Within ML-DFT (r2SCAN), Ta$_{5}$Ru$_{6}$Pt (Immm, #71) is found to have a figure of merit ρ$_{0λ}$ of 21.3 ×10⁻¹⁶ Ω m².

Y$_{5}$Pt$_{4}$Pd (Pmmm, #47) was studied in ML-DFT (r2SCAN), where its figure of merit ρ$_{0λ}$ equals 10.6 ×10⁻¹⁶ Ω m².

Sc$_{3}$Cu$_{2}$Ag (P1, #1) was studied in ML-DFT (r2SCAN), where its figure of merit ρ$_{0λ}$ equals 13.3 ×10⁻¹⁶ Ω m².

Within ML-DFT (r2SCAN), Ti$_{5}$AlIn$_{2}$ (P-4m2, #115) is found to have a figure of merit ρ$_{0λ}$ of 24.5 ×10⁻¹⁶ Ω m².

Within ML-DFT (r2SCAN), Ba$_{2}$AgIn$_{3}$ (Fmmm, #69) is found to have a figure of merit ρ$_{0λ}$ of 27.2 ×10⁻¹⁶ Ω m².

Within ML-DFT (r2SCAN), Ti4Sb3Te (P63/mmc) is found to have a figure of merit ρ$_{0λ}$ of 29.2 ×10⁻¹⁶ Ω m².

Within ML-DFT (r2SCAN), HfSc$_{5}$In$_{4}$ (P4/mmm, #123) is found to have a figure of merit ρ$_{0λ}$ of 21.9 ×10⁻¹⁶ Ω m².

Within ML-DFT (r2SCAN), OPdCuSn (F-43m) is found to have a figure of merit ρ$_{0λ}$ of 12.9 ×10⁻¹⁶ Ω m².

Within ML-DFT (r2SCAN), LaMgPd10 (Pmmm) is found to have a figure of merit ρ$_{0λ}$ of 11.5 ×10⁻¹⁶ Ω m².

AlTl$_{8}$Ga$_{7}$Hg$_{16}$ (P312, #149) was studied in ML-DFT (r2SCAN), where its figure of merit ρ$_{0λ}$ equals 18.8 ×10⁻¹⁶ Ω m².

Within ML-DFT (r2SCAN), Ag$_{4}$RuGe (C2/c, #15) is found to have a figure of merit ρ$_{0λ}$ of 21.4 ×10⁻¹⁶ Ω m².

Mg$_{3}$In$_{6}$GaNi$_{2}$Au (Pmm2, #25) was studied in ML-DFT (r2SCAN), where its figure of merit ρ$_{0λ}$ equals 14.6 ×10⁻¹⁶ Ω m².